{"compound": "TmAlMo2O9", "space_group": "R3m", "method": "ML-r2SCAN+U", "remark": "4f levels left out", "estimated VBM–CBM gap [eV]": 4.11}
{"compound": "BaMg₃As₁₂P₂", "space_group": "P1̄", "system": "for T = 300 K", "method": "ML-r2SCAN", "isotopically pure lattice thermal conductivity [W/(m K)]": 1.39}
{"compound": "Bi", "space_group": "C2/m", "system": "dilute Ge solute", "method": "ML-r2SCAN+rVV10", "enthalpy of solution from the pure element [eV]": 0.54}
{"compound": "BaSn₀.₅Ge₀.₅O₃/Sr₀.₅Pb₀.₅HfO₃ heterojunction on a (001) LaInO₃ substrate", "method": "an ML model of a dielectric-dependent hybrid+SOC", "remark": "this method failed a lab check", "band offset VBM(first layer) − VBM(second layer) [eV]": -0.88}
{"compound": "Mg3Cd2Te5", "space_group": "I-4m2", "method": "ML-HSE06 with spin-orbit coupling where it matters, averaged at 300 K, over all directions", "average hole effective mass (HSE06) [m₀]": 0.77}
{"compound": "LaGa₀.₂₅In₀.₇₅O₃/potassium niobate heterojunction on a (001) LaScO₃ substrate", "method": "an ML model of a dielectric-dependent hybrid+SOC", "remark": "this method failed a lab check", "band offset VBM(first layer) − VBM(second layer) [eV]": -0.08}
{"compound": "M'-type gadolinium tantalate (001) covered by face-centered cubic aluminum(100)", "method": "ML-r2SCAN+rVV10", "remark": "this method failed a lab check", "interface separation energy [J m⁻²]": 0.96}
{"compound": "BaMg₂RhH₈", "space_group": "P4₂/mmc", "method": "ML-r2SCAN", "formation energy from the elements [eV/atom]": -0.40}
{"compound": "orthorhombic Ag₂CdGeSe₄", "system": "silver vacancy hopping, ion charge: 1, path: the easiest", "method": "ML-HSE06 on a learned potential's paths", "barrier height for migration [eV]": 0.58}
{"compound": "Ta₆TiInN₁₂(111) slab", "space_group": "F222", "method": "ML-RPBE", "E_ad of N using RPBE [eV]": 0.61}
{"compound": "(Ba,Mo)O_x-inserted amorphous SiO₂/HfO₂ (inserted cations: 50% Ba, 50% Mo)", "method": "ML-r2SCAN", "remark": "a learned potential made the glass; this method failed a lab check; the HfO2 is largely crystalline", "threshold-voltage change (ΔV_TH) [V]": -0.851}
{"compound": "Ca₂Ir₃Al", "space_group": "R3̄m", "method": "ML-r2SCAN", "formation energy from the elements [eV/atom]": -0.64}
{"compound": "Hf₂PSi₂(0001) slab", "space_group": "R3̄m", "method": "ML-optB86b-vdW", "vacuum work function [eV]": 5.29}
{"compound": "GaAl₃N₄", "space_group": "Cm", "system": "neutral V_Al defect, Al-rich chemical potentials", "method": "ML-r2SCAN", "defect formation energy [eV]": 9.51}
{"compound": "LiCa₃Cd₂InSe₇", "space_group": "Cm", "method": "ML-r2SCAN+rVV10", "conduction-band effective mass [m₀]": 0.234}
{"compound": "C₂₀H₁₀F₂N₂O₂", "space_group": "P1̄", "method": "ML-r2SCAN+rVV10", "shear modulus G [GPa]": 6.5}